This document contains no calculations or measurements, only machine-learned estimates of what each named method would give. Some random noise has been added.

The surrogate r²SCAN data give the relaxed separation work for the rhenium (0001)-on-CrB-type vanadium monoboride (111) interface carrying 1.0e15 S atoms per square centimetre (remark: not checked against measurements) as 1.2 J/m2.
Density functional theory with surrogate r²SCAN puts the best-site segregation energy (interface minus semiconductor interior) for the Ti interstitial sitting between the ruthenium film and the silicon (110) surface (remark: an idealized interface) at about -2.2 eV.
Modelling the Se_Si substitutional defect in the interfacial region of iridium oxide (rutile type)/silicon (111) (remark: an idealized interface) with surrogate r²SCAN, one finds that the interfacial segregation energy is about -3.00 eV.
At the surrogate HSE level, the total binding energy (fully separated minus clustered, neutral charge states throughout) for a single Sb2Mg2V defect in α-germanium is about 5.6 eV.
The predicted relaxed work of separation for the copper (001)/VSi-terminated A15-type trivanadium silicide (001) interface after the addition of 4.6 B atoms per square nanometre (remark: this method has passed no lab check, and failed one on pairs that react), using surrogate r2SCAN+rVV10, is 4.3 J/m2.
We consider a monovacancy with one S and three Al substituted in its first shell in germanium (remark: all defects neutral), for which the surrogate HSE cumulative binding energy is 3.7 eV.
For reference, the surrogate r²SCAN segregation energy (best interface site versus semiconductor bulk, negative values favour pile-up) for a single Zr interstitial at the boundary between SiGe (110) and a film of tungsten (remark: an idealized interface) is -3.2 eV.
Density functional theory with surrogate HSE puts the binding energy (positive if they attract) (between neutral defects) for the complex formed by an interstitial Co atom and an interstitial vanadium atom in cubic CdTe at 3.00 eV.
According to surrogate r²SCAN, the dopant segregation energy for Ti at an interstitial site at the plane of contact between Pt3In (relaxed from COD 9009698) and silicon (110) (remark: an idealized interface) equals -1.9 eV.
